Estimates only: a machine-learned model predicted what each named method would give, and no value below is a calculation or measurement. Some random noise has been added.

Using ML-predicted HSE06 hybrid DFT, we find that the binding energy (neutral pair from neutral constituents, positive if bound) for Bi on S's site next to interstitial Ta in zinc-blende ZnS (F-43m) is about 3.60 eV.
Method: ML-predicted HSE06 hybrid DFT; property: binding energy (separated minus paired, all defects neutral); structure: the nearest-neighbour pair of the S vacancy and Sb at a site normally held by Mo in MoS2 monolayer; value: 2.66 eV.
Density functional theory with ML-predicted HSE06 hybrid DFT puts the E_b (neutral defects, isolated defects minus complex) for the Ag_{Zn}-Si_{S} complex in zinc-blende ZnS (F-43m) at 1.4 eV.
The binding energy of the complex (> 0 is attractive) for neutral defects obtained with ML-predicted HSE06 hybrid DFT for a Ba–vacancy defect pair (Ba(Sn)–V(Sn)) in rutile tin dioxide (P4₂/mnm, #136) is 2.2 eV.
For antimony incorporated on the zinc sublattice adjacent to a chromium interstitial defect (Sb_Zn–Cr_i) in ZnO, the binding energy (positive if they attract) (between neutral defects) at the ML-predicted HSE06 hybrid DFT level of theory is 2.0 eV.
